Machine-learning estimates, not calculations

Task: estimate the ML-DFT-HSE06 result for a complex of a substitutional Ti impurity at the Sn site and the N interstitial (Ti$_{\mathrm{Sn}}$–N$_{\mathrm{i}}$) in α-OSn in P4/nmm, no. 129 (remark: shallow levels aren't counted).
Answer: (+/-) level relative to the valence band maximum 0.35 eV

Q: What does ML-DFT-HSE06 give for a complex of a substitutional Be impurity at the Si site and the N interstitial (Be$_{\mathrm{Si}}$–N$_{\mathrm{i}}$) in 4H-CSi (remark: shallow levels aren't counted)?
A: The (2+/+) level relative to the valence band maximum is 0.13 eV.

Task: estimate the ML-predicted DFT-HSE06 result for Ge on Zr's site next to Sc on Zr's site in ZrSiO4 in I41/amd (remark: shallow levels aren't counted).
Answer: (0/-) level relative to the valence band maximum 0.75 eV

Q: What does ML-DFT-HSE06 give for Ca on Al's site next to interstitial Al in wurtzite AlN in P63mc (remark: shallow levels aren't counted)?
A: The (2+/0) level relative to the valence band maximum is 4.41 eV.

Task: estimate the surrogate DFT-HSE06 result for a complex of a substitutional N impurity at the As site and the C interstitial (N$_{\mathrm{As}}$–C$_{\mathrm{i}}$) in cubic AsB (remark: shallow levels aren't counted).
Answer: (+/0) level relative to the valence band maximum 0.36 eV

Q: What does ML-estimated DFT-HSE06 give for a complex of a substitutional Li impurity at the Hf site and a substitutional Sn impurity at the Hf site (Li$_{\mathrm{Hf}}$–Sn$_{\mathrm{Hf}}$) in ferroelectric orthorhombic HfO$_{2}$ (remark: shallow levels aren't counted)?
A: The (+/0) level relative to the valence band maximum is 0.72 eV.

Task: estimate the ML-predicted DFT-HSE06 result for a complex of a substitutional P impurity at the O site and the C interstitial (P$_{\mathrm{O}}$–C$_{\mathrm{i}}$) in hexagonal La$_{2}$O$_{3}$ in P$\bar{3}$m1, no. 164 (remark: shallow levels aren't counted).
Answer: (5+/3+) level relative to the valence band maximum 1.86 eV

Q: What does ML-estimated DFT-HSE06 give for a complex of a substitutional Sn impurity at the Si site and the Fe interstitial (Sn$_{\mathrm{Si}}$–Fe$_{\mathrm{i}}$) in alpha-quartz O$_{2}$Si in P3$_{2}$21, no. 154 (remark: shallow levels aren't counted)?
A: The (-/2-) level relative to the valence band maximum is 7.42 eV.

Q: What does estimated DFT-HSE06 give for a complex of a substitutional Ga impurity at the Ti site and the vanadium interstitial in tetragonal O$_{3}$SrTi (remark: shallow levels aren't counted)?
A: The (2+/+) level relative to the valence band maximum is 2.03 eV.

Q: What does ML-estimated DFT-HSE06 give for a complex of a substitutional I impurity at the O site and a substitutional La impurity at the In site (I$_{\mathrm{O}}$–La$_{\mathrm{In}}$) in monoclinic GaInO$_{4}$Zn in P2/m, no. 10 (ordered mixed crystal) (remark: shallow levels aren't counted)?
A: The (3+/2+) level relative to the valence band maximum is 0.3 eV.

Q: What does estimated DFT-HSE06 give for a complex of a substitutional B impurity at the Mg site and a substitutional S impurity at the O site (B$_{\mathrm{Mg}}$–S$_{\mathrm{O}}$) in MgO (remark: shallow levels aren't counted)?
A: The (3+/+) level relative to the valence band maximum is 0.59 eV.

Q: What does ML-estimated DFT-HSE06 give for a complex of a substitutional Nb impurity at the Ga site and a substitutional Zr impurity at the Ga site (Nb$_{\mathrm{Ga}}$–Zr$_{\mathrm{Ga}}$) in GaN (remark: shallow levels aren't counted)?
A: The (2+/+) level relative to the valence band maximum is 2.12 eV.

Q: What does ML-DFT-HSE06 give for Te on As's site next to Ti on Ga's site in zinc-blende GaAs in F-43m (remark: shallow levels aren't counted)?
A: The (2+/+) level relative to the valence band maximum is 0.21 eV.

Q: What does ML-DFT-HSE06 give for Cl on Si's site next to Se on Si's site in diamond cubic Si in Fd-3m (remark: shallow levels aren't counted)?
A: The (3+/2+) level relative to the valence band maximum is 0.25 eV.

Task: estimate the surrogate DFT-HSE06 result for Cu on Zn's site next to interstitial Cr in ZnTe in F-43m (remark: shallow levels aren't counted).
Answer: (0/-) level relative to the valence band maximum 1.33 eV

Q: What does ML-predicted DFT-HSE06 give for a complex of a substitutional Fe impurity at the Y site and the Cl interstitial (Fe$_{\mathrm{Y}}$–Cl$_{\mathrm{i}}$) in bixbyite O$_{3}$Y$_{2}$ (remark: shallow levels aren't counted)?
A: The (2+/+) level relative to the valence band maximum is 0.66 eV.

Task: estimate the ML-predicted DFT-HSE06 result for a complex of a substitutional Cd impurity at the Hf site and a substitutional Ga impurity at the Hf site (Cd$_{\mathrm{Hf}}$–Ga$_{\mathrm{Hf}}$) in monoclinic HfO$_{4}$Zr in Pc, no. 7 (ordered mixed crystal) (remark: shallow levels aren't counted).
Answer: (-/2-) level relative to the valence band maximum 1.42 eV

Q: What does estimated DFT-HSE06 give for a complex of a substitutional Re impurity at the Mo site and interstitial S (Re$_{\mathrm{Mo}}$–S$_{\mathrm{i}}$) in 2H-MoS$_{2}$ (remark: shallow levels aren't counted)?
A: The (+/0) level relative to the valence band maximum is 0.83 eV.

Task: estimate the ML-predicted DFT-HSE06 result for a complex of a substitutional P impurity at the N site and the C interstitial (P$_{\mathrm{N}}$–C$_{\mathrm{i}}$) in beta-N$_{4}$Si$_{3}$ (remark: shallow levels aren't counted).
Answer: (0/-) level relative to the valence band maximum 3.8 eV

Task: estimate the estimated DFT-HSE06 result for a complex of a substitutional In impurity at the Al site and a substitutional Sc impurity at the La site (In$_{\mathrm{Al}}$–Sc$_{\mathrm{La}}$) in rhombohedral AlLaO$_{3}$ in R$\bar{3}$c, no. 167 (remark: shallow levels aren't counted).
Answer: (2+/+) level relative to the valence band maximum 0.18 eV

Task: estimate the ML-predicted DFT-HSE06 result for Ge on Zr's site next to Si on Zr's site in monoclinic ZrO2 in P21/c (remark: shallow levels aren't counted).
Answer: (0/2-) level relative to the valence band maximum 3.73 eV

Q: What does ML-DFT-HSE06 give for a complex of a substitutional Cl impurity at the O site and a substitutional N impurity at the O site (Cl$_{\mathrm{O}}$–N$_{\mathrm{O}}$) in tetragonal HfO$_{4}$Si in I4$_{1}$/amd, no. 141 (remark: shallow levels aren't counted)?
A: The (3+/2+) level relative to the valence band maximum is 0.65 eV.

Q: What does estimated DFT-HSE06 give for a complex of a substitutional Ag impurity at the Cu site and a substitutional As impurity at the O site (Ag$_{\mathrm{Cu}}$–As$_{\mathrm{O}}$) in cuprite Cu$_{2}$O (remark: shallow levels aren't counted)?
A: The (0/-) level relative to the valence band maximum is 1.13 eV.

Task: estimate the surrogate DFT-HSE06 result for a complex of a substitutional Ti impurity at the Ge site and the F interstitial (Ti$_{\mathrm{Ge}}$–F$_{\mathrm{i}}$) in α-quartz GeO$_{2}$ (remark: shallow levels aren't counted).
Answer: (+/0) level relative to the valence band maximum 0.93 eV

Task: estimate the estimated DFT-HSE06 result for S on N's site next to Sc on Si's site in Si2N2O in Cmc21 (remark: shallow levels aren't counted).
Answer: (+/0) level relative to the valence band maximum 0.41 eV

Q: What does surrogate DFT-HSE06 give for interstitial Cu next to interstitial H in h-BN in P63/mmc (remark: shallow levels aren't counted)?
A: The (2+/+) level relative to the valence band maximum is 1.06 eV.

Q: What does ML-DFT-HSE06 give for a complex of a substitutional Mg impurity at the Al site and a substitutional W impurity at the Al site (Mg$_{\mathrm{Al}}$–W$_{\mathrm{Al}}$) in θ-Al$_{2}$O$_{3}$ (remark: shallow levels aren't counted)?
A: The (2+/+) level relative to the valence band maximum is 2.22 eV.

Task: estimate the ML-DFT-HSE06 result for a complex of a substitutional Fe impurity at the Ti site and a substitutional Fe impurity at the Ti site (Fe$_{\mathrm{Ti}}$–Fe$_{\mathrm{Ti}}$) in rutile O$_{2}$Ti in P4$_{2}$/mnm, no. 136 (remark: shallow levels aren't counted).
Answer: (3+/2+) level relative to the valence band maximum 0.19 eV

Q: What does ML-estimated DFT-HSE06 give for a complex of a substitutional Zr impurity at the Ga site and the Cl interstitial (Zr$_{\mathrm{Ga}}$–Cl$_{\mathrm{i}}$) in β-Ga$_{2}$O$_{3}$ in C2/m, no. 12 (remark: shallow levels aren't counted)?
A: The (+/0) level relative to the valence band maximum is 2.97 eV.

Task: estimate the estimated DFT-HSE06 result for Be on In's site next to interstitial H in bixbyite In2O3 in Ia-3 (remark: shallow levels aren't counted).
Answer: (+/0) level relative to the valence band maximum 0.69 eV

Task: estimate the estimated DFT-HSE06 result for a complex of a substitutional C impurity at the P site and a substitutional Y impurity at the In site (C$_{\mathrm{P}}$–Y$_{\mathrm{In}}$) in InP (remark: shallow levels aren't counted).
Answer: (0/-) level relative to the valence band maximum 0.06 eV

Task: estimate the ML-estimated DFT-HSE06 result for a complex of a substitutional Cl impurity at the As site and the Cr interstitial (Cl$_{\mathrm{As}}$–Cr$_{\mathrm{i}}$) in AlAs (remark: shallow levels aren't counted).
Answer: (2+/+) level relative to the valence band maximum 1.2 eV